Surrogate-model predictions

## Al$_2$O$_3$ (alumina) [R$\bar{3}$c], vacancy-mediated Re diffusion on the Al sublattice, corundum, q=+1
ML-r2SCAN meta-GGA results
migration barrier: 3.25 eV

## ordered Si$_{0.5}$Ge$_{0.5}$ [F$\bar{4}$3m], migration of the Co interstitial, ordered zinc-blende, q=0
ML-predicted HSE06 hybrid DFT results
migration barrier: 0.42 eV

## ZrSiO$_4$ (zirconium silicate) [I4$_1$/amd], migration of the Ge interstitial, zircon-type, q=-2
surrogate r2SCAN meta-GGA results
migration barrier: 0.77 eV

## HfO$_2$ (hafnium oxide) [Pca2$_1$], migration of the Co interstitial, polar orthorhombic, q=+1
ML-r2SCAN meta-GGA results
migration barrier: 1.99 eV

## ZrO$_2$ (zirconia) [P4$_2$/nmc], vacancy-mediated Fe diffusion on the Zr sublattice, tetragonal, q=-4
surrogate r2SCAN meta-GGA results
migration barrier: 2.73 eV

## Y3Al5O12 [Ia-3d], Ba migration by the interstitial mechanism, garnet, charge +2
ML-r2SCAN meta-GGA results
migration barrier: 1.5 eV

## AlN (aluminum nitride) [P6$_3$mc], migration of the Hf interstitial, wurtzite, q=+2
ML-HSE06 hybrid DFT results
migration barrier: 2.05 eV

## BAs (boron arsenide) [F$\bar{4}$3m], migration of the O interstitial, zinc-blende, q=-2
ML-r2SCAN meta-GGA results
migration barrier: 1.82 eV

## TiO$_2$ (titanium dioxide) [P4$_2$/mnm], migration of the Fe interstitial, rutile, q=+1
ML-estimated r2SCAN meta-GGA results
migration barrier: 0.65 eV

## Cu$_2$O (cuprous oxide) [Pn$\bar{3}$m], migration of the Ga interstitial, cuprite, q=+1
surrogate HSE06 hybrid DFT results
migration barrier: 0.57 eV

## ordered In$_{0.5}$Ga$_{0.5}$As [P$\bar{4}$m2], migration of the Lu interstitial, ordered zinc-blende, q=+3
estimated r2SCAN meta-GGA results
migration barrier: 1.32 eV

## MgO [Fm-3m], Cu migration by the interstitial mechanism, rock-salt, charge +2
surrogate r2SCAN meta-GGA results
migration barrier: 0.63 eV

## CoSi$_2$ (cobalt disilicide) [Fm$\bar{3}$m], vacancy-mediated Nb diffusion on the Si sublattice, fluorite-type
ML-r2SCAN meta-GGA results
migration barrier: 2.02 eV

## BeO [P63mc], Ge migration by the interstitial mechanism, wurtzite, charge 0
estimated r2SCAN meta-GGA results
migration barrier: 1.01 eV

## GeO$_2$ (germanium dioxide) [P3$_1$21], migration of the Mo interstitial, α-quartz, q=+2
surrogate r2SCAN meta-GGA results
migration barrier: 1.16 eV

## ZnTe (zinc telluride) [F$\bar{4}$3m], migration of the H interstitial, zinc-blende, q=+1
ML-r2SCAN meta-GGA results
migration barrier: 0.5 eV

## GaP (gallium phosphide) [F$\bar{4}$3m], vacancy-mediated Mn diffusion on the Ga sublattice, zinc-blende, q=+1
ML-predicted HSE06 hybrid DFT results
migration barrier: 2.38 eV

## Si [Fd-3m], W migration by the interstitial mechanism, diamond-cubic, charge 0
estimated HSE06 hybrid DFT results
migration barrier: 2.09 eV

## YF3 [Pnma], Ni migration by the interstitial mechanism, orthorhombic, charge +1
ML-predicted r2SCAN meta-GGA results
migration barrier: 1.28 eV

## CdTe (cadmium telluride) [F$\bar{4}$3m], migration of the vanadium interstitial, zinc-blende, q=+2
ML-estimated r2SCAN meta-GGA results
migration barrier: 0.96 eV

## Rh (rhodium) [Fm$\bar{3}$m], vacancy-mediated Te diffusion on the Rh sublattice, fcc
ML-predicted r2SCAN meta-GGA results
migration barrier: 1.87 eV

## SnO$_2$ (tin dioxide) [P4$_2$/mnm], migration of the I interstitial, rutile, q=-1
estimated r2SCAN meta-GGA results
migration barrier: 0.55 eV

## HfSiO$_4$ (hafnium silicate) [I4$_1$/amd], migration of the C interstitial, zircon-type, q=0
ML-predicted r2SCAN meta-GGA results
migration barrier: 1.86 eV

## SnO (tin monoxide) [P4/nmm], migration of the Zr interstitial, tetragonal, q=+4
surrogate r2SCAN meta-GGA results
migration barrier: 1.36 eV

## ZnSe (zinc selenide) [F$\bar{4}$3m], migration of the Mo interstitial, zinc-blende, q=+1
ML-estimated r2SCAN meta-GGA results
migration barrier: 0.88 eV

## SiC (silicon carbide) [P6$_3$mc], vacancy-mediated Mo diffusion on the C sublattice, 4H, q=0
estimated r2SCAN meta-GGA results
migration barrier: 4.8 eV

## Y$_2$O$_3$ (yttrium oxide) [Ia$\bar{3}$], vacancy-mediated Nb diffusion on the Y sublattice, bixbyite, q=-1
estimated r2SCAN meta-GGA results
migration barrier: 3.29 eV

## GaN (gallium nitride) [P6$_3$mc], migration of the P interstitial, wurtzite, q=+1
ML-r2SCAN meta-GGA results
migration barrier: 1.21 eV

## ordered Hf$_{0.5}$Zr$_{0.5}$O$_2$ [Pc], migration of the Mn interstitial, ordered ferroelectric, q=0
ML-predicted r2SCAN meta-GGA results
migration barrier: 1.66 eV

## ZnS [F-43m], Re migration by the vacancy mechanism, zinc-blende, on Zn's site, paired with a vacancy of Zn, charge -2
ML-estimated r2SCAN meta-GGA results
migration barrier: 1.62 eV

## AlAs [F-43m], N migration by the vacancy mechanism, zinc-blende, on As's site, paired with a vacancy of As, charge -1
ML-predicted HSE06 hybrid DFT results
migration barrier: 2.61 eV

## TiN (titanium nitride) [Fm$\bar{3}$m], vacancy-mediated Ni diffusion on the N sublattice, rock-salt
surrogate r2SCAN meta-GGA results
migration barrier: 3.34 eV